Predictions of a model fitted to DFT for real and hypothetical materials (not calculations)

We ran ML-r²SCAN on tetragonal Zr4MoAl3 [P4/mmm] and found that its interband ε2 (1.25 eV) is 32.3.
When orthorhombic CoAuB [Cmcm] is calculated with ML-r²SCAN, the interband ε2 (1.25 eV) is 31.3.
We ran ML-r²SCAN on Ba2Ca3Hf5Co5 [Cm] and found that its interband ε2 (1.25 eV) is 22.5.
When tetragonal GaCo4CuNi10 [P4mm] is calculated with ML-r²SCAN, the interband ε2 (1.25 eV) is 33.6.
When monoclinic Y2SiGe [P21/m] is calculated with ML-r²SCAN, the interband ε2 (1.25 eV) is 13.7.
We ran ML-r²SCAN on SrCuZn2 [R3m] and found that its interband ε2 (1.25 eV) is 14.7.
When rhombohedral Ta2RhC [R-3m] is calculated with ML-r²SCAN, the interband ε2 (1.25 eV) is 34.7.
We ran ML-r²SCAN on tetragonal InGa3 [I4/mmm] and found that its interband ε2 (1.25 eV) is 51.1.
When LaMg5Rh2 [Immm] is calculated with ML-r²SCAN, the interband ε2 (1.25 eV) is 29.1.
When cubic Zr6RhIr5 [Pm-3m] is calculated with ML-r²SCAN, the interband ε2 (1.25 eV) is 17.4.
When rhombohedral Rh3C2 [R-3c] is calculated with ML-r²SCAN, the interband ε2 (1.25 eV) is 27.8.
When Zr5Sc5IrRu8Pt [P63/mmc] is calculated with ML-r²SCAN, the interband ε2 (1.25 eV) is 30.6.